Estimated by a model fitted to DFT

When P42/mnm TaO2(110) on Im-3m Cr(111) is calculated with ML-estimated r2SCAN+rVV10, the work of separation W_sep is 2.68 J/m².

We ran ML-estimated r2SCAN+rVV10 on tetragonal Ni3P(110) on a rock-salt PaAs(100) substrate and found that its work of separation W_sep is 2.53 J/m².

When P63/mmc AuSn(10-10) on Pnnm CrB4(100) is calculated with ML-estimated r2SCAN+rVV10, the work of separation W_sep is 2.87 J/m².

When hexagonal C(0001) on an orthorhombic FeSe2(001) substrate is calculated with ML-estimated r2SCAN+rVV10 (remark: this method failed a lab check: work of separation), the work of separation W_sep is 0.35 J/m².

When Pnma NaMgF3(001) on F-43m ZnTe(110) is calculated with ML-estimated r2SCAN+rVV10, the work of separation W_sep is 0.27 J/m².

When B2 TbMg(100) on a cubic HfRu(100) substrate is calculated with ML-estimated r2SCAN+rVV10, the work of separation W_sep is 3.85 J/m².

When tetragonal CrO2(110) on a hexagonal WC(10-10) substrate is calculated with ML-estimated r2SCAN+rVV10, the work of separation W_sep is 1.39 J/m².

We ran ML-estimated r2SCAN+rVV10 on cubic CoAl(110) on a bcc K(110) substrate and found that its work of separation W_sep is 1.06 J/m².

When hexagonal Tb(0001) on a hexagonal Ti5Si3(0001) substrate is calculated with ML-estimated r2SCAN+rVV10, the work of separation W_sep is 2.92 J/m².

When P63/mmc V2AlC(0001) on P42/mnm TaO2(110) is calculated with ML-estimated r2SCAN+rVV10, the work of separation W_sep is 2.97 J/m².

We ran ML-estimated r2SCAN+rVV10 on tetragonal ZnSnAs2(110) on a spinel ZnCr2O4(110) substrate and found that its work of separation W_sep is 1.3 J/m².

We ran ML-estimated r2SCAN+rVV10 on cubic Pd3Sn(100) on a tetragonal CoGa3(001) substrate and found that its work of separation W_sep is 4 J/m².

We ran ML-estimated r2SCAN+rVV10 on cubic LaH2(110) on a tetragonal CuInSe2(110) substrate (remark: this method failed a lab check: work of separation) and found that its work of separation W_sep is 1.97 J/m².

When hexagonal Nb2AlC(0001) on an α-BaCu2S2(101) substrate is calculated with ML-estimated r2SCAN+rVV10 (remark: this method failed a lab check: work of separation), the work of separation W_sep is 3.06 J/m².

When P42/mnm V8N(100) on Pm-3m SrTiO3(100) is calculated with ML-estimated r2SCAN+rVV10 (remark: this method failed a lab check: work of separation), the work of separation W_sep is 2.94 J/m².

When Im-3m W(111) on Pnma PtGe(001) is calculated with ML-estimated r2SCAN+rVV10, the work of separation W_sep is 3.79 J/m².

We ran ML-estimated r2SCAN+rVV10 on bcc Ta(111) on a tetragonal VNi3(101) substrate and found that its work of separation W_sep is 5.64 J/m².

When C15 ZrW2(110) on a D022 NbGa3(112) substrate is calculated with ML-estimated r2SCAN+rVV10, the work of separation W_sep is 4.14 J/m².

We ran ML-estimated r2SCAN+rVV10 on cubic KMgF3(100) on a cubic PbSe(100) substrate and found that its work of separation W_sep is 0.36 J/m².

We ran ML-estimated r2SCAN+rVV10 on bcc Nb(111) on a rhombohedral RbTbS2(10-14) substrate (remark: this method failed a lab check: work of separation) and found that its work of separation W_sep is 1.71 J/m².

We ran ML-estimated r2SCAN+rVV10 on tetragonal CuAl2(110) on a L-Mg2NF(100) substrate (remark: this method failed a lab check: work of separation) and found that its work of separation W_sep is 1.31 J/m².

We ran ML-estimated r2SCAN+rVV10 on tetragonal Co2B(211) on a tetragonal CuAlS2(110) substrate (remark: this method failed a lab check: work of separation) and found that its work of separation W_sep is 1.67 J/m².

We ran ML-estimated r2SCAN+rVV10 on hexagonal MoC(10-10) on a SnSe(010) [Cmcm] substrate (remark: this method failed a lab check: work of separation) and found that its work of separation W_sep is 0.93 J/m².

We ran ML-estimated r2SCAN+rVV10 on cubic HfC(100) on a cubic MgPd(110) substrate and found that its work of separation W_sep is 1.84 J/m².

When P6/mmm BaAg5(10-10) on I4/mcm TiSb2(101) is calculated with ML-estimated r2SCAN+rVV10, the work of separation W_sep is 1.4 J/m².

When cubic Mg3NF3(100) on a hexagonal LaSeF(10-10) substrate is calculated with ML-estimated r2SCAN+rVV10, the work of separation W_sep is 0.68 J/m².

We ran ML-estimated r2SCAN+rVV10 on Fm-3m Rh(100) on Pm-3m YPd3(100) and found that its work of separation W_sep is 4.03 J/m².

We ran ML-estimated r2SCAN+rVV10 on orthorhombic RuB2(001) on an orthorhombic SrCaGe(001) substrate (remark: this method failed a lab check: work of separation) and found that its work of separation W_sep is 2.25 J/m².

When bcc W(110) on a WC-type MoP(10-10) substrate is calculated with ML-estimated r2SCAN+rVV10, the work of separation W_sep is 4.67 J/m².

When P4/mmm NbIr(110) on I-42d CuInSe2(110) is calculated with ML-estimated r2SCAN+rVV10 (remark: this method failed a lab check: work of separation), the work of separation W_sep is 2.4 J/m².

When cubic InAs(100) on a tetragonal InGaAs2(100) [zincblende (110)] substrate is calculated with ML-estimated r2SCAN+rVV10, the work of separation W_sep is 1.24 J/m².

When I4/mmm Ca4P2O(001) on R-3m SrZrN2(10-14) is calculated with ML-estimated r2SCAN+rVV10, the work of separation W_sep is 0.72 J/m².